Estimated by a model fitted to DFT

surrogate r2SCAN+rVV10 gives Fd-3m LaRu2(111) on Fm-3m ScB12(111) an ideal work of separation (W_sep) of 4.87 J/m^2. surrogate r2SCAN+rVV10 predicts that Pbcm TlF(100) on R-3m CuRhO2(10-14) has an ideal work of separation (W_sep) of 0.51 J/m^2. surrogate r2SCAN+rVV10 predicts that Mg(0001) on top of V-terminated A15-structured V3Si(111) (remark: this method has passed no lab check, and failed one on pairs that react) has a separation work of 2.3 J/m^2. surrogate r2SCAN+rVV10 predicts that I41md NbAs(103) on an I4/mcm Hf2Si(101) substrate has an ideal work of separation (W_sep) of 2.59 J/m^2. surrogate r2SCAN+rVV10 gives Fm-3m LaN(100) on Fm-3m BaF2(111) an ideal work of separation (W_sep) of 0.65 J/m^2. surrogate r2SCAN+rVV10 predicts that P4/mmm K2PtCl4(111) on a P-3m1 Nd2O2Se(01-11) substrate has an ideal work of separation (W_sep) of 0.66 J/m^2. surrogate r2SCAN+rVV10 predicts that Pnma MoGe2(001) on an I4/mcm Zr2Ni(101) substrate has an ideal work of separation (W_sep) of 3.96 J/m^2. surrogate r2SCAN+rVV10 predicts that Pm-3m CsAu(110) on a P63/mmc SrIn2P2(0001) substrate has an ideal work of separation (W_sep) of 1.03 J/m^2. surrogate r2SCAN+rVV10 predicts that P4/mmm FePt(001) on a Pnma LaInO3(110) substrate (remark: this method failed a lab check: work of separation) has an ideal work of separation (W_sep) of 1.99 J/m^2. surrogate r2SCAN+rVV10 predicts that Fm-3m Co(110) on a P3121 IrGe4(0001) substrate has an ideal work of separation (W_sep) of 3.47 J/m^2. surrogate r2SCAN+rVV10 gives P3121 GeO2(10-10) on Cmcm Ca3VN3(010) an ideal work of separation (W_sep) of 2.5 J/m^2. surrogate r2SCAN+rVV10 predicts that Fm-3m NdTe(100) on Pm-3m HoTl(111) has an ideal work of separation (W_sep) of 1.25 J/m^2.